Estimates for ideal, clean interfaces

ScAl$_3$(100) deposited on YbSi$_2$(11$\bar{2}$0) was studied in ML-r2SCAN+rVV10, where its ideal work of separation equals 1.8 J/m². Within ML-r2SCAN+rVV10, Ni(111) in contact with ZrSi(111) (remark: this method has passed no lab check, and failed one on pairs that react) is found to have an ideal work of separation of 3.78 J/m². Li(110) deposited on AlN(11$\bar{2}$0) was studied in ML-r2SCAN+rVV10 (remark: this method failed a lab check: work of separation), where its ideal work of separation equals 1.45 J/m². LaRu$_2$(111) deposited on ilmenite-type CaSnO$_3$(01$\bar{1}$2) was studied in ML-r2SCAN+rVV10 (remark: this method failed a lab check: work of separation), where its ideal work of separation equals 1.92 J/m². Within ML-r2SCAN+rVV10, MoB(001) deposited on KNdS$_2$(10$\bar{1}$1) (remark: this method failed a lab check: work of separation) is found to have an ideal work of separation of 0.88 J/m². Within ML-r2SCAN+rVV10, bcc W(110) deposited on ErAs(100) is found to have an ideal work of separation of 2.59 J/m². Within ML-r2SCAN+rVV10, B$_6$P(0001) deposited on BiNbO$_4$(010) is found to have an ideal work of separation of 1.92 J/m². Ce(001) in contact with TiC(110) was studied in ML-r2SCAN+rVV10 (remark: this method has passed no lab check, and failed one on pairs that react), where its ideal work of separation equals 4.19 J/m². I4/mcm Mo2B(101) on Fm-3m InTe(100) was studied in ML-r2SCAN+rVV10, where its ideal work of separation equals 2.13 J/m². Within ML-r2SCAN+rVV10, PtCoO$_2$(01$\bar{1}$2) deposited on OsP$_2$(101) (remark: this method failed a lab check: work of separation) is found to have an ideal work of separation of 2.32 J/m². Within ML-r2SCAN+rVV10, MoSe$_2$(0001) deposited on ZnTe(111)B is found to have an ideal work of separation of 0.22 J/m². Within ML-r2SCAN+rVV10, hexagonal NbN(10$\bar{1}$0) deposited on Nb$_3$Pt(110) is found to have an ideal work of separation of 4.21 J/m². Within ML-r2SCAN+rVV10, Ba$_3$SnO(110) deposited on LiPb(11$\bar{2}$0) is found to have an ideal work of separation of 0.69 J/m². R32 Ni3Se2(01-12) on Fm-3m Pb(100) was studied in ML-r2SCAN+rVV10, where its ideal work of separation equals 0.77 J/m². Cs(110) deposited on NaO(10$\bar{1}$0) was studied in ML-r2SCAN+rVV10 (remark: this method failed a lab check: work of separation), where its ideal work of separation equals 0.6 J/m². MgPd(100) deposited on TbHg(110) was studied in ML-r2SCAN+rVV10, where its ideal work of separation equals 2.76 J/m². Within ML-r2SCAN+rVV10, Ba$_3$SnO(110) deposited on Ta$_2$N(10$\bar{1}$0) is found to have an ideal work of separation of 1.62 J/m². Within ML-r2SCAN+rVV10, RuTe$_2$(111) deposited on AlSb(111)A is found to have an ideal work of separation of 1.64 J/m². BaO(100) deposited on AlSb(110) was studied in ML-r2SCAN+rVV10, where its ideal work of separation equals 0.46 J/m². La(111) on Li2O(111) (antifluorite structure) was studied in ML-r2SCAN+rVV10 (remark: this method failed a lab check: a work of adhesion's change between two substrates), where its ideal work of separation equals 0.57 J/m². Ti$_5$Si$_4$(001) deposited on Ag$_2$SiS$_3$(001) was studied in ML-r2SCAN+rVV10 (remark: this method failed a lab check: work of separation), where its ideal work of separation equals 1.92 J/m². Within ML-r2SCAN+rVV10, Fm-3m BaTe(100) on Cmcm CaSO4(010) is found to have an ideal work of separation of 0.61 J/m². Within ML-r2SCAN+rVV10, MgAg(110) deposited on SrRuO$_3$(100) is found to have an ideal work of separation of 2.3 J/m². TiSb$_2$(101) deposited on cubic GaN(110) was studied in ML-r2SCAN+rVV10 (remark: this method failed a lab check: work of separation), where its ideal work of separation equals 2.26 J/m². W$_2$C(010) deposited on Ta$_2$Si(101) was studied in ML-r2SCAN+rVV10, where its ideal work of separation equals 5.2 J/m². Within ML-r2SCAN+rVV10, Nb$_4$O$_5$(100) deposited on Ca$_3$SnO(110) (remark: this method failed a lab check: work of separation) is found to have an ideal work of separation of 2.27 J/m². Within ML-r2SCAN+rVV10, MoP(10$\bar{1}$0) deposited on CaMg$_2$N$_2$(0001) (remark: this method failed a lab check: work of separation) is found to have an ideal work of separation of 1.24 J/m². Within ML-r2SCAN+rVV10, LaRu$_2$(100) deposited on BaSe$_3$(001) (remark: this method failed a lab check: work of separation) is found to have an ideal work of separation of 2.7 J/m². Within ML-r2SCAN+rVV10, PdSi(011) deposited on Co$_2$Si(100) is found to have an ideal work of separation of 4.07 J/m². C2/m CuAl(10-1) on C2/c Al2Ge2O7(100) was studied in ML-r2SCAN+rVV10 (remark: this method failed a lab check: work of separation), where its ideal work of separation equals 1.87 J/m². Within ML-r2SCAN+rVV10, SrPd$_5$(10$\bar{1}$0) deposited on SrMoO$_4$(001) (remark: this method failed a lab check: work of separation) is found to have an ideal work of separation of 0.88 J/m². Re(0001) in contact with NbB(010) was studied in ML-r2SCAN+rVV10 (remark: this method has passed no lab check, and failed one on pairs that react), where its ideal work of separation equals 4.85 J/m².